Task: estimate the ML-r2SCAN meta-GGA result for Mn₂FeIn (F4̄3m, #216).
Answer: sunlight absorbed by an opaque piece 46 %

Q: What does ML-r2SCAN meta-GGA give for BaPdCu2Ga4 (P4/mmm)?
A: The sunlight absorbed by an opaque piece is 31 %.